hexagonal SrPd5(10-10) contact on tetragonal Ba2SnO4(001) by ML-r²SCAN+rVV10 with HSE06 band edges (remark: this method failed a lab check) => Schottky barrier height for electrons 1.81 eV
trigonal Y4MgO4F2 (P-3m1, trigonal) by ML-r²SCAN+rVV10 => formation enthalpy -3.30 eV per atom
face-centered cubic Al(111) contact on orthorhombic Sb2S3(100) by ML-r²SCAN+rVV10 with HSE06 band edges (remark: this method failed a lab check) => Schottky barrier height for electrons 0.48 eV
triclinic Sr4Nb2O9 (P1, triclinic) by ML-r²SCAN+rVV10 => bulk modulus B0 105 GPa
rhombohedral H12Se21S2O (R3m, rhombohedral) by ML-r²SCAN+rVV10 => mh 2.66 m0
trigonal BaMg2Sb2(0001)/cubic PbSe(100) heterointerface, lattice match 4 by ML-r²SCAN+rVV10 with HSE06 band edges => hole barrier from BaMg2Sb2 into PbSe 0.20 eV
chalcopyrite-type zinc tin antimonide(100) slab by an ML model of the study of adsorption in HSE06+D4 (starting from r²SCAN's structures) => CO adsorption energy (HSE06+D4) -0.44 eV
SrYCuP12Se12 (Cmcm), (150) surface, from the bulk band edges by ML-r²SCAN+rVV10 => ionization energy 5.41 eV
Pt(111) coating on CoSi(110) by ML-r²SCAN+rVV10 (remark: this method failed a lab check) => ideal work of separation 3.94 J/m²
AgMg(110) coating on N-terminated ε-TaN-type TaN(11−21) by ML-r²SCAN+rVV10 (remark: this method failed a lab check) => ideal work of separation 1.95 J/m²
orthorhombic Ti2InSb2 (Ibam, orthorhombic) by ML-HSE06 hybrid DFT => estimated band gap Eg 0.00 eV
tetragonal CoNi6Al (P4/mmm, tetragonal) by ML-r2SCAN meta-GGA => modulus of elasticity in shear 102 GPa
Ti4SnTe (P4/mcc) by ML-r2SCAN meta-GGA => bare plasma frequency ωpl 2.12 eV
CaBr2·6H2O (P321), Se on Br's site, in the growth that favours it most by ML-r²SCAN+rVV10 with HSE06 band edges (remark: further charges may be stable) => formation energy ΔEf with the Fermi level at the center of the bandgap 0.73 eV
junction between LaScO3 and PbSnO3 (substrate: LaSc0.75In0.25O3(001)) by an ML model of a dielectric-dependent hybrid + SOC (remark: this method failed a lab check) => electron barrier from LaScO3 into PbSnO3 -2.57 eV
monoclinic Ba7Sr5W4N16 (P21, monoclinic) by ML-r2SCAN meta-GGA => electron effective mass m* 1.20 m0
amorphous 70.5SiO2-9.1Ta2O5-15.9HfO2-4.5Sc2O3 (mol%) by ML-r²SCAN with HSE06's shift (remark: a learned potential made the glass; this method failed a lab check) => estimated optical band gap (Tauc) 5.46 eV
K2Li4Mo6O21 (P21) by ML-r2SCAN meta-GGA => electron effective mass m* 25.3 m0
a-Sb12Te36S52 by ML-r²SCAN+D3 (remark: a learned potential made the glass) => formation energy per atom 0.00 eV per atom
monoclinic Y2Th3N6 (C2/m, monoclinic), neutral nitrogen-site vacancy, N-rich by ML-r2SCAN meta-GGA => E_f 3.36 eV
a-Ga28Te49Se23 by ML-r²SCAN+D3 (remark: a learned potential made the glass) => formation energy per atom -0.24 eV per atom
orthorhombic LaAg2Si2 (Cmmm, orthorhombic) by ML-r2SCAN meta-GGA => orientation-averaged linear expansion coefficient α(300 K) 14.4 10⁻⁶/K
rhombohedral Y3IrO6 (R-3, rhombohedral), temp. 300 K by ML-r²SCAN+U => κ_lat without phonon-isotope scattering 8.8 W/m·K
Li2TlPSe4 (Cmc21) by ML-HSE06+D3 => estimated band gap Eg 2.07 eV
amorphous Fe69P27Mn4 by ML-r2SCAN meta-GGA (remark: a learned potential made the glass; the modulus is about 15% above a fully relaxed glass's) => Young's modulus 151 GPa
tetragonal SrGa (P4/mmm, tetragonal) by ML-r2SCAN meta-GGA => bare plasma frequency ωpl 5.41 eV
Cs2HgSnSe4 (C2/c) by ML-r²SCAN+rVV10 (remark: without LO-TO splitting) => highest Γ-point phonon frequency 253 cm^-1
amorphous 52Bi2O3·48Lu2O3 by ML-r²SCAN+rVV10 (remark: a learned potential made the glass) => mass density ρm 8.80 g/cm3
orthorhombic NaCaPaO4 (Imma, orthorhombic), interstitial hydrogen by ML-r²SCAN with HSE06 band edges (remark: further charges may be stable) => (1+/0) CTL above the VBM 3.52 eV
tetragonal BaRh2P2(118) slab (I4/mmm, tetragonal) by ML-DFT (PBEsol) => vacuum work function 3.31 eV
cubic Sr3Sc2UP6 (F-43m, cubic), temp. 300 K by ML-r²SCAN+rVV10 => κ_lat without phonon-isotope scattering 6.0 W/m·K
hexagonal ordered W0.5Mo0.5Se2 (P-6m2, hexagonal), nitrogen-for-selenium substitution by ML-r²SCAN+rVV10 with HSE06 band edges (remark: further charges may be stable) => (0/1−) CTL above the VBM 0.33 eV